These calculated values have been blurred a little, so none is exact

- monoclinic ZrO2 in P21/c, F on O's site next to Ge on Zr's site: approximate DFT-HSE06 (+1/-1) CTL above the VBM 3.97 eV
- monoclinic HfO2 in P21/c, La_Hf–Sn_Hf pair: approximate DFT-HSE06 (0/-1) CTL above the VBM 0.87 eV
- zinc-blende ZnS, diffusion of Zn-site Ca via Zn vacancies, -2 charge state: approximate DFT-r2SCAN (remark: The r2SCAN search in 216 sites also met a path whose top is at only about 1.3 eV) migration barrier in all three dimensions 1.63 eV
- anatase TiO2 in I41/amd, Mg_Ti–Y_Ti pair: approximate DFT-HSE06 binding energy (EF = Ev + Eg/2, > 0 is attractive) 0.22 eV
- B3 AlAs, Si_Al–Vac_As pair: approximate DFT-HSE06 (remark: Si_Al–v_As can rearrange into a lower defect) binding energy (neutral pair from neutral constituents, > 0 is attractive) 1.7 eV
- c-Si, Pt_Si–Te_Si pair: approximate DFT-HSE06 (+2/+1) CTL above the VBM -0.02 eV
- diamond (C), Sn_C–H_i pair: approximate DFT-HSE06 (0/-1) CTL above the VBM 3.55 eV
- 2H-WS2 in P63/mmc, Cl on S's site next to interstitial H: approximate DFT-HSE06 binding energy (Cl_S^{0} + H_i^{-1} → (Cl_S–H_i)^{-1}, > 0 is attractive) 0.66 eV
- β-Si3N4 in P63/m, Si on N's site next to a vacancy of N: approximate DFT-HSE06 (+3/+2) CTL above the VBM 0.28 eV
- ZB GaAs, In_Ga–Te_As pair: approximate DFT-HSE06 binding energy (p-type limit, EF = Ev, > 0 is attractive) -0.06 eV
- ZrHfO4 in Pc, Y_Zr–Vac_O pair, ordered arrangement of the alloy atoms: approximate DFT-HSE06 (remark: the host may rearrange around Y_Zr(+1)) binding energy (Fermi level at the host's own trapped hole's level, > 0 is attractive) 0.52 eV
- β-Ga2O3 in C2/m, Fe_Ga defect: approximate DFT-HSE06 (0/-1) CTL above the VBM 3.86 eV
- beta-SiC, Be_Si defect: approximate DFT-HSE06 (0/-1) CTL above the VBM -0.2 eV
- WC-type TaN, diffusion of Ta-site Mn via Ta vacancies: approximate DFT-r2SCAN energy barrier for migration within the (0 0 1) plane 3.42 eV
- zircon-type ZrSiO4, N_O–N_O pair: approximate DFT-HSE06 (+1/0) CTL above the VBM 2.65 eV
- rutile GeO2, C_i migration, +4 charge state: approximate DFT-r2SCAN barrier to migration in the [0 0 1] direction 1.66 eV